Estimates for ideal, clean interfaces

1. cubic NbIr3(100) covered by orthorhombic Ga(001): estimated r2SCAN+rVV10 work of interfacial separation 4.57 J m⁻²
2. P-6m2 WC(10-10) on R-3 BiI3(01-12): estimated r2SCAN+rVV10 (remark: this method failed a lab check: work of separation) work of interfacial separation 0.52 J m⁻²
3. orthorhombic BaCeO3(001) covered by tetragonal CuInTe2(110): estimated r2SCAN+rVV10 work of interfacial separation 1.04 J m⁻²
4. P6/mmm TaB2(10-11) on Pnma SnSe(100): estimated r2SCAN+rVV10 (remark: this method failed a lab check: work of separation) work of interfacial separation 0.84 J m⁻²
5. tetragonal TmOI(001) covered by rhombohedral NaLuS2(0001): estimated r2SCAN+rVV10 work of interfacial separation 0.32 J m⁻²
6. monoclinic YTaO4(010) covered by monoclinic Al2O3(100): estimated r2SCAN+rVV10 work of interfacial separation 0.45 J m⁻²
7. orthorhombic SiSe2(110) covered by cubic YMg(110): estimated r2SCAN+rVV10 (remark: this method failed a lab check: work of separation) work of interfacial separation 1.78 J m⁻²
8. Pm-3n V3Sb(100) on I4/m Ti5Te4(100): estimated r2SCAN+rVV10 work of interfacial separation 1.53 J m⁻²
9. SiO2(001) [I-42d] covered by cubic ZrMo2(100): estimated r2SCAN+rVV10 (remark: this method failed a lab check: work of separation) work of interfacial separation 2.9 J m⁻²
10. cubic Rh(110) covered by cubic Li(100): estimated r2SCAN+rVV10 work of interfacial separation 3.24 J m⁻²
11. rhombohedral KYS2(10-14) covered by cubic Cu3Au(100): estimated r2SCAN+rVV10 (remark: this method failed a lab check: work of separation) work of interfacial separation 1.08 J m⁻²
12. Fe(110) on PdSi(011) (MnP structure): estimated r2SCAN+rVV10 (remark: this method has passed no lab check, and failed one on pairs that react) work of separation (WoS) 3.47 J m⁻²
13. Fm-3m K2O(111) on C2/m Y2Si2O7(110): estimated r2SCAN+rVV10 work of interfacial separation 0.76 J m⁻²
14. I4/mmm VNi3(101) on I4/mcm Ta2Si(101): estimated r2SCAN+rVV10 work of interfacial separation 5.15 J m⁻²
15. cubic Xe(111) covered by monoclinic GdNbO4(010): estimated r2SCAN+rVV10 work of interfacial separation 0.17 J m⁻²
16. Sr(001) on YB2(10−11) (aluminium diboride structure): estimated r2SCAN+rVV10 (remark: this method has passed no lab check, and failed one on pairs that react) work of separation (WoS) 1.3 J m⁻²